However they are worded, all statements below give machine-learned estimates of the named method's results, not calculations or measurements. Some random noise has been added.

The ML-estimated HSE06 pairing energy (isolated neutral defects minus neutral pair, positive if bound) for a single O interstitial with Cu at a site normally held by Ti as its nearest neighbour in rutile TiO2 is about 0.4 eV.
Modelling Sb on a host lattice site at the interface of Si(001) with an overlayer of Y5Ge3 (remark: an idealized interface) with ML-estimated r2SCAN, one finds that the interface segregation energy (referenced to the dopant inside the semiconductor, negative if the best interface site attracts it) is -0.9 eV.
With ML-estimated HSE06, the binding energy (cost of moving the two defects far apart, all species neutral) for an extra Pt atom between lattice sites and interstitial W in adjacent positions in the ZnTe lattice is 1.1 eV.
The relaxed separation energy per unit area for the Au(111)/rock salt-type BaO(001) interface after the addition of 3.8 atoms of Cl per square nanometre (remark: not checked against measurements), according to ML-estimated r2SCAN, is 0.3 J/m².
Estimated association energy (energy released on pairing, with all species neutral) for one Cl atom in place of a host S atom directly beside one Cl atom in place of a host S atom in monolayer MoS2 (ML-estimated HSE06): about 1.0 eV.
If ML-estimated r2SCAN+rVV10 is used for TiN(001)/NbB(010) (CrB structure) with S impurities at 3.6e14 cm⁻² between film and substrate (remark: this method has passed no lab check, and failed one on pairs that react), the resulting relaxed work of separation is about 0.77 J/m².
ML-estimated HSE06 neutral binding energy (referenced to the two isolated neutral defects, positive if pairing is favoured) for the Al interstitial paired with one Al atom in an interstitial position at nearest-neighbour distance in SiGe, ordered as zinc blende (the real alloy is random): 1.1 eV.
For a single Zn interstitial added to the dopant-decorated vacancy B4V in silicon, we find the ML-estimated HSE06 interstitial detachment energy (cost of moving the added interstitial far from the cluster, all species neutral) to be 3.8 eV.
With ML-estimated HSE06, the pair binding energy (energy of the isolated neutral defects minus that of the neutral pair) for a single Sr atom replacing C directly beside the Y-on-C substitution in C (Fd-3m) is 3.2 eV.
Q: What is the ML-estimated r2SCAN interfacial segregation energy for the In_Si substitutional defect located at the Si(110)/HfZn2 (relaxed from COD 7221109) boundary (remark: an idealized interface)? A: about -1.5 eV.
When the nearest-neighbour pair of a vacant Si site and vanadium on the Ge sublattice in SiGe, ordered as zinc blende (the real alloy is random) is treated with ML-estimated HSE06, the defect binding energy (pair and separate parts all uncharged, positive means bound) is about 2.21 eV.
Q: What is the ML-estimated r2SCAN interfacial segregation energy for Pd at an interstitial site at the interface between Zr2Si (relaxed from COD 2310931) and Ge(111) (remark: an idealized interface)? A: about -3.0 eV.
The ML-estimated HSE06 prediction for the pair binding energy (neutral charge states, negative if unbound) of Cl on the Si sublattice and a substitutional Zr atom side by side in silicon is about 2.58 eV.
Within the ML-estimated HSE06 approximation, the pairing energy (isolated neutral defects minus neutral pair, positive if bound) for SiGe, ordered as zinc blende (the real alloy is random) containing the Fe_i defect and an extra S atom between lattice sites as nearest neighbours takes the value 1.61 eV.
Density functional theory with ML-estimated r2SCAN puts the best-site segregation energy for an interface between K and SiGe(110) containing Ni at an interstitial site (remark: an idealized interface) at about -1.4 eV.
We report the ML-estimated r2SCAN relaxed work of adhesion for scheelite-type LiYF4(101) covered first with 0.50 ML of H and then with Ta(110) (remark: not checked against measurements) as 0.4 J/m².
For a single W interstitial placed at the Mo3Ge-on-Si(111) interface (remark: an idealized interface), the ML-estimated r2SCAN interface segregation energy (referenced to the dopant inside the semiconductor, negative if the best interface site attracts it) is -2.83 eV.
With the ML-estimated HSE06 functional, the neutral complex binding energy for a pair of adjacent defects in SiGe (F-43m) comprising the Au-on-Si substitution and interstitial Fe works out to about 1.34 eV.
